Machine-learning estimates, not calculations

Calculations on a single P atom replacing Ga paired with one Zr atom in place of a host Zn atom at nearest-neighbour distance in crystalline InGaZnO4, with Ga and Zn ordered in rows with estimated HSE06 yield a binding energy in the neutral charge state of 0.4 eV.

Calculations on Ti on Zn's site next to interstitial Be in zinc-blende ZnS with surrogate HSE06 yield a defect-pair binding energy for Ti_Zn(+2) + Be_i(+2) → Ti_Zn–Be_i(+4) of -1.63 eV.